{"compound": "Si-Ti-O-N glass (cation ratio Si:Ti = 65:35, N/(N+O) = 0.21)", "method": "ML-r2SCAN meta-GGA", "remark": "a learned potential made the glass", "predicted band gap Eg including band-tail states [eV]": 2.14}
{"compound": "Al10Fe12In5W3", "space_group": "Cmmm, No. 65", "system": "neutral point defect V_{In}, In-rich conditions", "method": "ML-r2SCAN meta-GGA", "ΔEf [eV]": 0.82}